Estimates for ideal, clean interfaces

Formula & Functional & Remark & Result \\
\hline
RbHoSe$_{2}$(10$\bar{1}$1)/MgSiN$_{2}$(100) interface & ML-r2SCAN+rVV10 & - & interface separation energy 0.7 J m⁻² \\
P63mc ZnO(10-10) on P4/mmm K2PdCl4(111) & ML-r2SCAN+rVV10 & - & interface separation energy 0.5 J m⁻² \\
ScRh$_{3}$(100)/Co$_{2}$MnGa(100) interface & ML-r2SCAN+rVV10 & - & interface separation energy 6.1 J m⁻² \\
HoTl(100)/Gd$_{2}$Ti$_{2}$O$_{7}$(100) interface & ML-r2SCAN+rVV10 & this method failed a lab check: work of separation & interface separation energy 2.5 J m⁻² \\
PrPt$_{2}$(111)/trigonal SiO$_{2}$(10$\bar{1}$0) interface & ML-r2SCAN+rVV10 & this method failed a lab check: work of separation & interface separation energy 3.3 J m⁻² \\
Hf$_{3}$AlN(010)/ScAl$_{3}$C$_{3}$(0001) interface & ML-r2SCAN+rVV10 & this method failed a lab check: work of separation & interface separation energy 2.3 J m⁻² \\
HfSiS(001)/Au(100) interface & ML-r2SCAN+rVV10 & - & interface separation energy 0.9 J m⁻² \\
Y$_{2}$C(10$\bar{1}$4)/Ta$_{2}$N(10$\bar{1}$0) interface & ML-r2SCAN+rVV10 & - & interface separation energy 3.9 J m⁻² \\
Pm-3n W(111) on Fm-3m Li2Se(111) & ML-r2SCAN+rVV10 & this method failed a lab check: work of separation & interface separation energy 1.7 J m⁻² \\
P63/mmc Be(0001) on P6/mmm NbB2(10-11) & ML-r2SCAN+rVV10 & - & interface separation energy 2.8 J m⁻² \\
P4/nmm SnO(001) on P42/mnm MgH2(100) & ML-r2SCAN+rVV10 & - & interface separation energy 0.2 J m⁻² \\
Fe(110) on SiC(10−10) (4H structure) & ML-r2SCAN+rVV10 & this method failed its lab check & work of interfacial separation per unit area 3.7 J m⁻² \\
HfRu(111)/Ti$_{3}$AlC$_{2}$(0001) interface & ML-r2SCAN+rVV10 & - & interface separation energy 4.6 J m⁻² \\
Cu$_{2}$HgSiTe$_{4}$(103)/CuAlTe$_{2}$(103) interface & ML-r2SCAN+rVV10 & - & interface separation energy 0.9 J m⁻² \\
Ta$_{2}$Ni(101)/CaCrO$_{4}$(101) interface & ML-r2SCAN+rVV10 & this method failed a lab check: work of separation & interface separation energy 3 J m⁻² \\
MgPdF$_{6}$(01$\bar{1}$2)/TaON(100) interface & ML-r2SCAN+rVV10 & - & interface separation energy 1.4 J m⁻² \\